Estimated by a model fitted to DFT

corundum (Al2O3), oxygen-site carbon next to a native oxygen interstitial by estimated HSE06 hybrid DFT => E_bind (EF at the CBM, energy cost of separating the pair) -0.45 eV
rock-salt MgO, magnesium-site boron next to the beryllium interstitial by ML-HSE06 hybrid DFT => E_bind (B_{Mg}[0] + Be_{i}[0] -> (B_{Mg}-Be_{i})[0], energy cost of separating the pair) 3.31 eV
zinc-blende TeZn, tellurium vacancy next to the zinc vacancy by ML-HSE06 hybrid DFT => E_bind (EF at the CBM, energy cost of separating the pair) 0.62 eV
monoclinic Ga2O3, oxygen-site carbon next to the cobalt interstitial by surrogate HSE06 hybrid DFT => E_bind (C_{O}[0] + Co_{i}[+] -> (C_{O}-Co_{i})[+], energy cost of separating the pair) 0.61 eV
cubic SZn, zinc-site beryllium next to zinc-site copper by surrogate HSE06 hybrid DFT => E_bind (Be_{Zn}[0] + Cu_{Zn}[-] -> (Be_{Zn}-Cu_{Zn})[-], energy cost of separating the pair) 0.08 eV
monoclinic GaInO4Zn (space group No. 10), zinc-site germanium next to zinc-site magnesium, an ordered alloy by ML-HSE06 hybrid DFT => E_bind (neutral defects, energy cost of separating the pair) 0.01 eV
α-GaN, gallium-site indium next to the gallium vacancy by surrogate HSE06 hybrid DFT => E_bind (In_{Ga}[0] + V_{Ga}[0] -> (In_{Ga}-V_{Ga})[0], energy cost of separating the pair) 0.11 eV
wurtzite OZn, oxygen-site sulfur next to the cobalt interstitial by surrogate HSE06 hybrid DFT => E_bind (EF at the VBM, energy cost of separating the pair) 0 eV
monoclinic HfO4Zr (space group No. 7), zirconium-site copper next to hafnium-site magnesium, an ordered alloy by estimated HSE06 hybrid DFT => E_bind (Cu_{Zr}[3-] + Mg_{Hf}[2-] -> (Cu_{Zr}-Mg_{Hf})[5-], energy cost of separating the pair) -0.61 eV
3C-CSi (space group No. 216), silicon-site phosphorus next to the silicon vacancy by ML-HSE06 hybrid DFT => E_bind (P_{Si}[+] + V_{Si}[-] -> (P_{Si}-V_{Si})[0], energy cost of separating the pair) 0.7 eV
rhombohedral AlLaO3 (space group No. 167), aluminum-site germanium next to the lanthanum vacancy by ML-estimated HSE06 hybrid DFT => E_bind (Ge_{Al}[+] + V_{La}[+] -> (Ge_{Al}-V_{La})[2+], energy cost of separating the pair) 0.07 eV
hexagonal BN, boron-site carbon next to boron-site strontium by surrogate HSE06 hybrid DFT => E_bind (C_{B}[+] + Sr_{B}[0] -> (C_{B}-Sr_{B})[+], energy cost of separating the pair) 1.39 eV
2H-Se2W, tungsten-site cadmium next to selenium-site oxygen by surrogate HSE06 hybrid DFT => E_bind (Cd_{W}[0] + O_{Se}[0] -> (Cd_{W}-O_{Se})[0], energy cost of separating the pair) 0.59 eV
α-quartz O2Si, silicon-site carbon next to silicon-site sodium by ML-predicted HSE06 hybrid DFT => E_bind (neutral defects, energy cost of separating the pair) 1.89 eV
HfO2 (space group Pca21), Lu on Hf's site next to interstitial C by ML-predicted HSE06 hybrid DFT => E_bind (Lu_{Hf}[-] + C_{i}[4+] -> (Lu_{Hf}-C_{i})[3+], energy cost of separating the pair) 0.99 eV
beta-Si3N4 (space group P63/m), La on Si's site next to a vacancy of Si by ML-estimated HSE06 hybrid DFT => E_bind (La_{Si}[-] + V_{Si}[0] -> (La_{Si}-V_{Si})[-], energy cost of separating the pair) 2.92 eV
zinc-blende InP (space group F-43m), B on In's site next to interstitial Fe by ML-estimated HSE06 hybrid DFT => E_bind (neutral defects, energy cost of separating the pair) 0.22 eV
cubic AsB (space group No. 216), arsenic-site sulfur next to the hydrogen interstitial by ML-predicted HSE06 hybrid DFT => E_bind (EF at midgap, energy cost of separating the pair) 1.38 eV
diamond-cubic Ge, substitutional aluminum next to substitutional chlorine by ML-estimated HSE06 hybrid DFT => E_bind (Al_{Ge}[-] + Cl_{Ge}[2+] -> (Al_{Ge}-Cl_{Ge})[+], energy cost of separating the pair) 1.35 eV
wurtzite AlN (space group No. 186), aluminum-site scandium next to aluminum-site zirconium by ML-HSE06 hybrid DFT => E_bind (neutral defects, energy cost of separating the pair) 0.35 eV
diamond cubic Si, substitutional sulfur next to the beryllium interstitial by estimated HSE06 hybrid DFT => E_bind (S_{Si}[+] + Be_{i}[0] -> (S_{Si}-Be_{i})[+], energy cost of separating the pair) 1.04 eV
2H-MoS2, molybdenum-site indium next to molybdenum-site lithium by ML-predicted HSE06 hybrid DFT => E_bind (EF at the CBM, energy cost of separating the pair) -1.21 eV
fluorite CaF2, calcium-site magnesium next to the hydrogen interstitial by surrogate HSE06 hybrid DFT => E_bind (Mg_{Ca}[0] + H_{i}[+] -> (Mg_{Ca}-H_{i})[+], energy cost of separating the pair) 0.43 eV
wurtzite BeO (space group P63mc), Ni on Be's site next to interstitial Be by surrogate HSE06 hybrid DFT => E_bind (Ni_{Be}[-] + Be_{i}[2+] -> (Ni_{Be}-Be_{i})[+], energy cost of separating the pair) 2.76 eV